Formula; Space group; Case; Functional; Remark; Result
monoclinic InAlS₃; Cc, No. 9; In vacancy, optimal growth conditions for forming the defect; ML-r2SCAN+rVV10 with HSE06 band edges; further charges may be stable; E_form (E_F at midgap) 1.85 eV
orthorhombic Y₆GeTe₄S₆; Pnma, No. 62; -; ML-r2SCAN; -; effective mass of a hole (m*_h) 0.82 m_0
orthorhombic BaY₂NiS₅; Immm, No. 71; (010) facet, from the bulk band edges; ML-r2SCAN+U; -; IP 5.83 eV
cuprite-type Cu₂O(111)–W(110) interface; -; -; ML-r2SCAN+rVV10 with HSE06 band edges; -; E_c − E_F at the interface 1.02 eV
monoclinic LiP₂O₅; Cm, No. 8; (100) facet; ML-r2SCAN; -; surface formation energy 0.30 J/m^2
Be4B on ZnO(0001); -; -; ML-r2SCAN with HSE06 band edges; this method failed a lab check; E_c − E_F at the interface -0.87 eV
Tl3SiSeF7; P31m; -; ML-HSE06; -; predicted electronic band gap 3.57 eV
Ta4Ni5PoAu3Se4; P1; -; ML-r2SCAN+rVV10; -; Drude plasma energy ħΩ_p 1.62 eV
TlCu2SbO4; C2221; -; ML-r2SCAN; -; isotope-pure κ_ph at T = 300 K, averaged over directions (BTE, r2SCAN) 1.00 W/m·K
triclinic La₂CoRuO₈; P1̄, No. 2; pair of Ru_Co and Co_Ru antisite defects, charge: 0; ML-r2SCAN+U; -; E_f (close antisite pair) 0.30 eV
CuSe2 on Si(110); -; -; ML-r2SCAN with HSE06 band edges; this method failed a lab check; E_c − E_F at the interface 0.35 eV
triclinic Be₂Ga₆Te₄S₃; P1, No. 1; -; ML-HSE06; -; predicted electronic band gap 1.77 eV
Cu₂HgSiS₄(010) [Pmn2₁]/As₂Te₃(0001) [R3̄m] heterojunction; -; -; ML-r2SCAN+rVV10 with HSE06 band edges; -; valence band offset ΔE_v (positive if lower in As₂Te₃) -0.89 eV
ML GaTe contacted by ZrN(100); -; -; ML-r2SCAN+rVV10 with HSE06 band edges; this method failed a lab check; E_c − E_F at the interface 0.30 eV
amorphous Si48Sr38Sb14 oxide; -; -; an ML model of a learned potential; -; density ρ 3.56 g/cm^3
HfSnTe4; Cmc21; Hf and Sn on each other's sites, charge: 0; ML-r2SCAN; -; E_f (close antisite pair) 1.31 eV
Ca2YTaN4; P2/m; -; ML-r2SCAN; -; static ε_r 121
BaIrAl3; I4mm; (112) surface; ML-r2SCAN; -; surface formation energy 0.87 J/m^2
rhombohedral Li₃Nb₆BiO₁₇; R3̄, No. 148; -; ML-r2SCAN; -; bulk modulus B_0 142 GPa
Ca-terminated orthorhombic perovskite-type CaTiO₃(010)–Cu(001) interface; -; -; ML-r2SCAN+rVV10 with HSE06 band edges; -; E_c − E_F at the interface 0.96 eV
triclinic Rb₂PrTe₂Br; P1̄, No. 2; -; ML-r2SCAN+rVV10, without spin-orbit coupling, averaged at 300 K, over all directions; -; ⟨m_h*⟩ 1.16 m_0
trigonal RbKCdO₂; P321, No. 150; -; ML-r2SCAN; -; shear elastic modulus 13.6 GPa
YScO₃(001) [Pnma]/Y₃TaO₇(100) [C222₁] heterojunction, fit 3; -; -; ML-r2SCAN+rVV10 with HSE06 band edges; -; valence band offset ΔE_v (positive if lower in Y₃TaO₇) -0.02 eV
cubic Ir (iridium); Fm3̄m, No. 225; dilute Ca dopant; ML-r2SCAN; -; heat of solution with respect to the pure elemental solute 0.84 eV